Surrogate-model predictions

Crystal	Space group	Case	Method	Result
HfO2	Pca21	migration of interstitial B, polar orthorhombic, charge +1	estimated r2SCAN	activation energy for migration 1.21 eV
monoclinic ZrO2	-	Mn interstitial, q = +1	ML-r2SCAN	migration barrier 2.88 eV